Values estimated by a neural network for possibly hypothetical materials

| Compound | Space group | Functional | Result |
|---|---|---|---|
| CoFeTa$_{4}$O$_{12}$ | #1 | ML-r²SCAN+U and HSE06 | electronic permittivity 4.68 |
| Nb3In3Cu2PbO14 | P-1 | ML-DFT-r2SCAN | electronic permittivity 5.98 |
| Ba2Sb2O7 | Imma | ML-DFT-HSE06 | electronic permittivity 3.71 |
| RbVO(PO$_{4}$) | #19 | ML-r²SCAN+U and HSE06 | electronic permittivity 2.52 |
| Ba$_{3}$SrCd$_{2}$Se$_{2}$O$_{12}$ | #160 | ML-DFT-r2SCAN | electronic permittivity 4.18 |
| Cs$_{6}$Mn$_{2}$ZrO$_{2}$F$_{10}$ | #35 | ML-PBEsol+U | electronic permittivity 2.72 |
| CuCd$_{4}$O$_{5}$ | #87 | ML-DFT-HSE06 | electronic permittivity 5.28 |
| PtO$_{2}$ | #58 | ML-DFT-r2SCAN | electronic permittivity 12.9 |
| HoCrO$_{4}$F | #12 | ML-DFT-r2SCAN | electronic permittivity by r2SCAN 3.41 |
| C$_{13}$H$_{17}$FO$_{3}$S | #4 | ML-r²SCANh | electronic permittivity 2.52 |
| Ta$_{4}$Rh$_{5}$Sb$_{5}$ | #82 | ML-DFT-HSE06 | electronic permittivity 15.5 |
| Hf$_{2}$Tl$_{2}$CrGaSe$_{8}$ | #2 | ML-DFT-r2SCAN | electronic permittivity by r2SCAN 8.8 |